Surrogate-model predictions

With ML-estimated hybrid DFT (HSE06), we obtain for Ti on C's site next to Ti on Si's site in 4H-SiC [P63mc] (remark: shallow levels aren't counted) a (+2/+1) thermodynamic transition level above the valence band edge of 0.55 eV.